Approximate values from a learned model for known or invented materials

an ML model of the study of adsorption in HSE06 (starting from r2SCAN+rVV10's structures) run on Al2O3 [R-3c], (01-12) surface finished: ΔE_S* (HSE06) = 0.87 eV